Estimates, from a fitted model

compound | ML-estimated band gap [eV]
Ba6In2FeN7 0.61
NaCdN 0.8
CsTb9CdHg3Se18 1.6
KCeAs2S6 2.0
RbV2Cl3O13 2.8
N12Mg3Si4 5.3
CdSe0.41Te0.59 1.4
PtSe 0.76
Ga4S2BrN2Cl 3.0
SrNaInS3 3.2
Sb0.9W0.1I3 1.8
P6_3 Nd3AlMnSe7 1.8
BaLi2Nb2O7 3.4
SnO0.6S0.4 1.0
CuI1.96Se0.04O6 2.5
TbVS2O8 2.7
SmTl3S8As2 1.8
Eu3Sb4O9 1.7
CrFe0.75Ga0.25ZnO4 2.1
Ba6BiEr3S12 2.1
SrV2SiS8 1.7
SSb 1.3
DyCr0.5Fe0.5O3 1.9
NiAl2S4 1.5